Surrogate-model predictions

{"formula": "film of Im-3m Li (110) on R-3m NaInSe2 (01-12)", "xc": "ML-estimated r2SCAN+rVV10", "remark": "this method failed a lab check: work of separation", "ideal work of separation (W_sep) [J m⁻²]": 2.02}
{"formula": "film of P6_3/mmc Os (0001) on Fm-3m Co2FeAl (111)", "xc": "ML-estimated r2SCAN+rVV10", "ideal work of separation (W_sep) [J m⁻²]": 4.82}
{"formula": "film of Fm-3m Rh2P (100) on Fm-3m Pt (111)", "xc": "ML-estimated r2SCAN+rVV10", "ideal work of separation (W_sep) [J m⁻²]": 4.22}
{"formula": "I4/mcm TiSb2(112) on P-3m1 ZrS2(0001)", "xc": "ML-estimated r2SCAN+rVV10", "remark": "this method failed a lab check: work of separation", "ideal work of separation (W_sep) [J m⁻²]": 0.5}
{"formula": "P42/mnm CrO2(110) on P4/mbm V3B2(100)", "xc": "ML-estimated r2SCAN+rVV10", "ideal work of separation (W_sep) [J m⁻²]": 4.15}
{"formula": "Pt3Sn(111) on TiAl-ended Ti3AlC(001) (antiperovskite structure)", "xc": "ML-estimated r2SCAN+rVV10", "remark": "this method has passed no lab check, and failed one on pairs that react", "separation work [J m⁻²]": 3.94}
{"formula": "Pnma ZrPtGe(100) on Fm-3m Co2FeSi(110)", "xc": "ML-estimated r2SCAN+rVV10", "ideal work of separation (W_sep) [J m⁻²]": 4.42}
{"formula": "film of I4/mmm BaO2 (110) on P4_2/mmc PtS (101)", "xc": "ML-estimated r2SCAN+rVV10", "ideal work of separation (W_sep) [J m⁻²]": 0.84}
{"formula": "film of P6_3/mmc MnSb (10-10) on Immm RbO (013)", "xc": "ML-estimated r2SCAN+rVV10", "remark": "this method failed a lab check: work of separation", "ideal work of separation (W_sep) [J m⁻²]": 0.35}
{"formula": "film of P6/mmm AlB2 (0001) on R-3m Bi2Te3 (0001)", "xc": "ML-estimated r2SCAN+rVV10", "remark": "this method failed a lab check: work of separation", "ideal work of separation (W_sep) [J m⁻²]": 0.39}
{"formula": "film of Cmcm ZrSi (001) on I4/mcm Nb5Ge3 (101)", "xc": "ML-estimated r2SCAN+rVV10", "ideal work of separation (W_sep) [J m⁻²]": 4.13}
{"formula": "film of I4/m Nb5Se4 (110) on P2_12_12_1 Ag2GeO3 (001)", "xc": "ML-estimated r2SCAN+rVV10", "remark": "this method failed a lab check: work of separation", "ideal work of separation (W_sep) [J m⁻²]": 1.45}
{"formula": "Fm-3m Ac(111) on Fm-3m Cu(111)", "xc": "ML-estimated r2SCAN+rVV10", "ideal work of separation (W_sep) [J m⁻²]": 2.59}
{"formula": "film of C2/c ZnSiO3 (100) on P2_1/c La2Si2O7 (001)", "xc": "ML-estimated r2SCAN+rVV10", "ideal work of separation (W_sep) [J m⁻²]": 1.74}
{"formula": "film of Pm-3n V3Sb (111) on P-3m1 SrZn2P2 (0001)", "xc": "ML-estimated r2SCAN+rVV10", "remark": "this method failed a lab check: work of separation", "ideal work of separation (W_sep) [J m⁻²]": 2.9}
{"formula": "Im-3m Mo(110) on P21/c Bi2O3(10-1)", "xc": "ML-estimated r2SCAN+rVV10", "remark": "this method failed a lab check: work of separation", "ideal work of separation (W_sep) [J m⁻²]": 1.24}